CuAuF$_4$ in I4/mcm, tetragonal was studied in ML-DFT (r2SCAN), where its estimated E$_{gap}$ with SO coupling equals 0.15 eV.

non-crystalline As–Sb (24 at.% As and 76 at.% Sb) was studied in ML-r2SCAN+rVV10 (remark: a learned potential made the glass), where its mean bond distance equals 2.794 angstrom.